Estimates for ideal, clean interfaces

Crystal & Theory & Work of separation [J/m²] \\
\hline
cubic TbHg(110) with a cubic ruthenium aluminide (111) overlayer & ML-r2SCAN+rVV10 & 3.66 \\
Cmcm TiSi2(001) on I4/mcm Ta2Ni(211) & ML-r2SCAN+rVV10 & 4.09 \\
Pnma Cr3C(001) on Fm-3m NbC(100) & ML-r2SCAN+rVV10 & 4.08 \\
rutile ruthenium dioxide (100) with a trigonal tantalum hemicarbide (01$\bar{1}$1) overlayer & ML-r2SCAN+rVV10 & 4.22 \\